Surrogate-model predictions

Compound; Symmetry; System; Theory; Result
Al2O3; R-3c; palladium migration by the interstitial mechanism, corundum, charge +4; ML-predicted HSE06; diffusion barrier 4.3 eV
Ge; -; Bi on interstitial sites [0], diamond-cubic; ML-estimated r2SCAN; migration barrier 1.02 eV
C; Fd-3m; nearest-neighbor pair of an extra, interstitial Ni atom and Be substituting for C; ML-estimated HSE06; pair binding energy at total charge -2 0.92 eV
TiO2; P42/mnm; Ba hopping via vacancies, rutile, on Ti's site, paired with a vacancy of Ti, charge -6; ML-predicted r2SCAN; rate-limiting migration barrier 2.3 eV
4H-SiC; P63mc; first-neighbour pair formed by B occupying one Si site and one Bi atom in place of a host C atom; ML-predicted HSE06; association energy for B_Si(0) + Bi_C(+1) → B_Si–Bi_C(+1) 2.54 eV
orthorhombic Si2N2O; -; nearest-neighbour pair of the Y_Si substitutional defect and substitutional In on the Si site; surrogate HSE06; defect-pair binding energy for In_Si(0) + Y_Si(+1) → In_Si–Y_Si(+1) 0.58 eV
cassiterite (SnO2); -; Zn on Sn's site next to interstitial Be; ML-estimated HSE06; E_B (neutral) 6.14 eV
ferroelectric orthorhombic HfO2; -; interstitial Fe next to interstitial H; estimated HSE06; binding energy evaluated at the conduction band's bottom 0.31 eV
BAs; F-43m; Ge migration by the interstitial mechanism, zinc-blende, charge +4; surrogate r2SCAN; migration barrier 2.72 eV
cubic InP; F-43m; Ga_In substitutional defect immediately neighbouring W at a site normally held by In; ML-estimated HSE06; binding energy (positive if they attract) (Ga_In(0) + W_In(+3) → Ga_In–W_In(+3)) -0.03 eV
cubic BN; -; interstitially diffusing Cu in charge state 0; ML-r2SCAN; migration barrier 0.54 eV
monoclinic ZrO2; P21/c; Cl_i-H_i complex; estimated HSE06; complex binding energy for total charge +3 -0.04 eV